- NiGa2S4 (nickel thiogallate) in P-3m1: ML-r2SCAN+rVV10 shifted to the HSE06 gap optical anisotropy Δn in the long-wavelength limit 0.062
- C26H22N4O4 in P-1: ML-r2SCAN+rVV10 shifted to the HSE06 gap optical anisotropy Δn in the long-wavelength limit 0.51